# Learned estimates of DFT results for possibly hypothetical materials (not simulated directly)

ML-r2SCAN run on AuScW2O8 [#15] finished: B0 = 124 GPa
ML-r2SCAN run on SrHfCoPt [#216] finished: Drude plasma frequency = 3.53 eV
ML-r2SCAN+rVV10 run on Te5Sn4 [#87] finished: B0 = 39.9 GPa
ML-r2SCAN+rVV10 with HSE06 band edges run on Cr(110) on a BaO-terminated BaZrO3(001) (cubic perovskite structure) substrate finished: Schottky barrier to the conduction band = 1.04 eV